Surrogate-model predictions

| crystal | space group | case | functional | long-range migration barrier [eV] |
|---|---|---|---|---|
| SiC | F-43m | interstitial As in charge state +2, 3C | ML-predicted r2SCAN | 2.54 |